formula & method & remark & n-type Schottky barrier height [eV] \\
\hline
magnesium antimonate (001) (P4$_{2}$/mnm) covered by ruthenium diboride (001) (Pmmn), lattice match 2 & ML-r2SCAN+rVV10 with HSE06 band edges & this method failed a lab check & 0.6 \\